Estimated by a model fitted to DFT

* cubic GaAs, complex of La replacing a Ga atom and Zn at a Ga site: ML-HSE06 defect-pair binding energy for La_Ga(0) + Zn_Ga(-1) + h⁺ → La_Ga–Zn_Ga(0) 0.16 eV
* rutile SnO2, complex of Sr on the Sn sublattice and a single F interstitial at nearest-neighbour separation: surrogate HSE06 binding energy (attraction positive) for Sr_Sn(-1) + F_i(0) → Sr_Sn–F_i(-1) 1.26 eV
* wurtzite BeO, nearest-neighbor pair of Li replacing a Be atom and a Hf atom occupying a Be site: ML-HSE06 binding energy (attraction positive) for Hf_Be(+1) + Li_Be(-1) → Hf_Be–Li_Be(0) 0.88 eV
* β-Si3N4, As on Si's site next to Re on Si's site: ML-predicted HSE06 pair binding energy at total charge -2 0.42 eV
* α-Al2O3, substitutional C on the Al sublattice next to an extra, interstitial Li atom: ML-estimated HSE06 complex binding energy with E_F at mid-gap 0.51 eV
* wurtzite ZnO (P63mc), P_Zn-V_O complex: ML-HSE06 binding energy evaluated at the valence band's top -2.07 eV
* monoclinic Ga2O3, complex of Al occupying one Ga site and Mo occupying one Ga site at nearest-neighbour separation: surrogate HSE06 binding energy associated with Al_Ga(0) + Mo_Ga(+3) → Al_Ga–Mo_Ga(+3) -0.08 eV
* monoclinic HfO2 (P21/c), Si occupying one O site and one Ba atom in place of a host Hf atom on neighbouring sites: ML-estimated HSE06 energy lowering upon pairing, Ba_Hf(-2) + Si_O(-2) → Ba_Hf–Si_O(-4) -0.59 eV
* w-AlN, H_i-Li_i pair: estimated HSE06 binding energy (positive if they attract) (H_i(+1) + Li_i(+1) → H_i–Li_i(+2)) -0.31 eV
* hexagonal La2O3, complex of hafnium at a lanthanum site and tantalum at a lanthanum site: ML-estimated HSE06 binding energy (positive if they attract) (Hf_La(-1) + Ta_La(-1) → Hf_La–Ta_La(-2)) 0.47 eV
* Hf0.5Zr0.5O2 in hafnia's polar orthorhombic form, with Hf and Zr in alternate (001) planes, nearest-neighbour pair of an interstitial F atom and one Fe atom in place of a host Hf atom: ML-HSE06 charge-neutral pair binding energy 0.47 eV
* h-BN, tungsten substituting for boron beside a fluorine atom occupying a nitrogen site: ML-predicted HSE06 binding energy for F_N(-1) + W_B(-1) → F_N–W_B(-2) 3.73 eV